| compound | symmetry | method | remark | result |
|---|---|---|---|---|
| MnZr4S8 | R-3m | ML-r2SCAN | - | plasma frequency 2.65 eV |
| orthorhombic PdGeAs$_{2}$ | Pbcn, orthorhombic | ML-r2SCAN | without LO-TO splitting | highest zone-center phonon frequency 280 cm⁻¹ |
| Hf$_{0.79}$La$_{0.15}$Al$_{0.06}$O$_{1.9}$ glass | - | ML-r2SCAN+rVV10 | a learned potential made the glass | Young's modulus 134 GPa |
| diamond(111) with a ZrMo$_{2}$ overlayer | - | ML-r2SCAN with HSE06 band edges | this method failed a lab check | electron barrier 4.13 eV |